* Sr3Mn3ZnIn6Te16 [P4/nbm], at 300 K: ML-r2SCAN+rVV10 isotopically pure lattice thermal conductivity 0.79 W/(m K)
* Li4ZrZnRu3O11 [I4mm], at 300 K: ML-DFT-r2SCAN isotopically pure lattice thermal conductivity 5.8 W/(m K)